Surrogate-model predictions

compound	functional	remark	ideal work of separation [J m⁻²]
Fd-3m LaRu2(110) on R-3m Sr3V2O8(01-12)	surrogate r²SCAN+rVV10	this method failed a lab check: work of separation	1.54
Fm-3m DyH2(111) on P6/mmm NbAu2(11-20)	surrogate r²SCAN+rVV10	-	2.59
orthorhombic ZnCl2(010)/trigonal CuScS2(11-20) junction	surrogate r²SCAN+rVV10	-	1.06
Fm-3m Na2S(111) on Fm-3m CaF2(111)	surrogate r²SCAN+rVV10	-	0.29
P63/mcm Y5Ge3(10-10) on R-3m PtCoO2(01-12)	surrogate r²SCAN+rVV10	-	3.45
full-Heusler Co2FeAl(110)/face-centered cubic Ag(100) junction	surrogate r²SCAN+rVV10	-	2.79
cubic Rb2PtCl6(110)/NaCl-type TmN(100) junction	surrogate r²SCAN+rVV10	-	0.47
tetragonal FeGa3(111)/PuBr3-type DyCl3(010) junction	surrogate r²SCAN+rVV10	-	0.57
Im-3m W(110) on Cmcm BaZnOS(110)	surrogate r²SCAN+rVV10	this method failed a lab check: work of separation	1.99
face-centered cubic Pt(100)/HfO2(001) (Pbca) junction	surrogate r²SCAN+rVV10	this method failed a lab check: work of separation	1.57
Im-3m Fe(110) on P42/nmc HfO2(100)	surrogate r²SCAN+rVV10	this method failed a lab check: work of separation	1.57
CsCl-type HoMg(100)/cubic InAs(100) junction	surrogate r²SCAN+rVV10	this method failed a lab check: work of separation	2.79